Surrogate-model predictions

Crystal; Theory; Remark; Work of separation [J/m²]
cubic thulium nitride (100) with a tetragonal NbGa3(101) overlayer; estimated r2SCAN+rVV10; this method failed a lab check: work of separation; 1.7
I4/m Ti5Te4(110) on I-42m Cu2CdSnTe4(101); estimated r2SCAN+rVV10; this method failed a lab check: work of separation; 0.83